A fitted model's guesses (not simulated directly):

[ML-DFT (r2SCAN)] pentamagnesium digallide/aluminum arsenide (110) interface: specific interface energy γ_i = 0.38 J m⁻²
[ML-DFT (r2SCAN)] pentavanadium trisilicide/O-terminated diamond (100) interface: specific interface energy γ_i = -2.49 J m⁻²
[ML-DFT (r2SCAN)] titanium monoboride/silicon (100) interface: specific interface energy γ_i = 1.31 J m⁻²
[ML-DFT (r2SCAN)] tetraberyllium boride/aluminum nitride (000-1) interface: specific interface energy γ_i = 1.82 J m⁻²
[ML-DFT (r2SCAN)] Re2P/silicon (111) interface: specific interface energy γ_i = 1.14 J m⁻²
[ML-DFT (r2SCAN)] HfH2 on Si(111): specific interface energy γ_i = 0.89 J m⁻²
[ML-DFT (r2SCAN)] vanadium/In2AsP (001) interface: specific interface energy γ_i = -0.30 J m⁻²
[ML-DFT (r2SCAN)] TaNi2Ga on AlGaN2(10-10): specific interface energy γ_i = 1.53 J m⁻²
[ML-DFT (r2SCAN)] RhPb2 on O-terminated diamond(111): specific interface energy γ_i = -1.72 J m⁻²
[ML-DFT (r2SCAN)] ZrNi on 6H-SiC(0001): specific interface energy γ_i = 1.27 J m⁻²
[ML-DFT (r2SCAN)] RuSb on AlN(000-1): specific interface energy γ_i = 2.28 J m⁻²
[ML-DFT (r2SCAN)] Hf2Cu on Si(001), with segregated Bi: specific interface energy γ_i = 0.27 J m⁻²
[ML-DFT (r2SCAN)] cobalt monosilicide/cadmium sulfide (10-10) interface: specific interface energy γ_i = 1.91 J m⁻²
[ML-DFT (r2SCAN)] niobium nitride/gallium nitride (0001) interface: specific interface energy γ_i = 0.01 J m⁻²
[ML-DFT (r2SCAN)] Ru2B3/Ga2AsP (001) interface: specific interface energy γ_i = 1.32 J m⁻²
[ML-DFT (r2SCAN)] platinum/diamond (110) interface: specific interface energy γ_i = 3.87 J m⁻²